Estimates for ideal, clean interfaces

* NbPd3(101) (I4/mmm) on a Mo5Si3(101) (I4/mcm) substrate: surrogate r2SCAN+rVV10 work of separation 4.73 J/m²
* R32 Ni3S2(10-11) on I4/mmm SnF4(001): surrogate r2SCAN+rVV10 (remark: this method failed a lab check: work of separation) work of separation 0.66 J/m²
* HfMo2(100) (Fd-3m) on a Bi2Ru2O7(111) (Fd-3m) substrate: surrogate r2SCAN+rVV10 work of separation 4.66 J/m²
* V(110) (Im-3m) on a HoTl(100) (Pm-3m) substrate: surrogate r2SCAN+rVV10 work of separation 3.26 J/m²
* Mo3B2(201) (P4/mbm) on a TiRu(110) (Pm-3m) substrate: surrogate r2SCAN+rVV10 work of separation 5.36 J/m²
* P21/m MoTe2(001) on I41/amd ThSiO4(110): surrogate r2SCAN+rVV10 (remark: this method failed a lab check: work of separation) work of separation 0.31 J/m²
* TmTl(100) (Pm-3m) on a NiGe(001) (Pnma) substrate: surrogate r2SCAN+rVV10 work of separation 3.19 J/m²
* Ni5Ge3(100) (C2) on a BaTiO3(100) (P4mm) substrate: surrogate r2SCAN+rVV10 (remark: this method failed a lab check: work of separation) work of separation 1.78 J/m²
* ZrTe(11-20) (P-6m2) on an In(001) (I4/mmm) substrate: surrogate r2SCAN+rVV10 work of separation 1.32 J/m²
* Fm-3m Pd(110) on F-43m YPtSb(110): surrogate r2SCAN+rVV10 (remark: this method failed a lab check: work of separation) work of separation 3.26 J/m²
* ZrGe(001) (Pnma) on a Pt(110) (Fm-3m) substrate: surrogate r2SCAN+rVV10 work of separation 4.22 J/m²
* I4/mcm Fe2B(001) on F-43m AlAs(100): surrogate r2SCAN+rVV10 (remark: this method failed a lab check: work of separation) work of separation 2.58 J/m²
* Pm-3n Nb3Pt(110) on I-43m Pd16S7(110): surrogate r2SCAN+rVV10 work of separation 4.41 J/m²
* Na2HgO2(001) (I4/mmm) on a La2O3(0001) (P-3m1) substrate: surrogate r2SCAN+rVV10 work of separation 0.62 J/m²
* ScSi(001) (Cmcm) on a LaPt2(111) (Fd-3m) substrate: surrogate r2SCAN+rVV10 work of separation 2.66 J/m²
* I4/mmm In(110) on P4/mmm SrNb4O6(001): surrogate r2SCAN+rVV10 work of separation 0.87 J/m²
* SrRuO3(100) (Pnma) on a KCl(110) (Fm-3m) substrate: surrogate r2SCAN+rVV10 (remark: this method failed a lab check: work of separation) work of separation 0.55 J/m²
* P63/mmc Ti2InN(0001) on I4/mcm Ni2B(110): surrogate r2SCAN+rVV10 work of separation 4.99 J/m²
* NdTe(100) (Fm-3m) on a Sb2Te3(0001) (R-3m) substrate: surrogate r2SCAN+rVV10 (remark: this method failed a lab check: work of separation) work of separation 0.6 J/m²
* P6/mmm SrPd5(11-21) on I4/mmm HfH2(101): surrogate r2SCAN+rVV10 work of separation 2.93 J/m²
* MoB2(10-11) (R-3m) on a TiO2(100) (P42/mnm) substrate: surrogate r2SCAN+rVV10 (remark: this method failed a lab check: work of separation) work of separation 2.27 J/m²
* Ti3InN(110) (Pm-3m) on an AgInSe2(110) (I-42d) substrate: surrogate r2SCAN+rVV10 (remark: this method failed a lab check: work of separation) work of separation 2.84 J/m²
* Pm-3m ErMg(110) on R-3m B6P(10-11): surrogate r2SCAN+rVV10 (remark: this method failed a lab check: work of separation) work of separation 3.83 J/m²
* YMg(100) (Pm-3m) on a Cu2ZnSnS4(100) (I-4) substrate: surrogate r2SCAN+rVV10 (remark: this method failed a lab check: work of separation) work of separation 3.82 J/m²